Values estimated by a neural network (not simulated directly)

Formula & Space group & Method & Result \\
\hline
Sb2Te2S & R3m, no. 160 & ML-r2SCAN+rVV10 shifted to the HSE06 gap & birefringence in the long-wavelength limit 0.7 \\
CdCu2SiSe2S2 & Fmm2, no. 42 & ML-r2SCAN+rVV10 and r2SCAN & largest shear piezoelectric strain coefficient 8 pC/N \\
Ti2W3N5 & Ama2 & ML-DFT (r2SCAN) & imaginary part of the interband dielectric function at 5 eV 11 \\
Sn(100) deposited on PdSi(111) & - & ML-r2SCAN+rVV10 & separation between the metal and substrate slabs 1.9 angstrom \\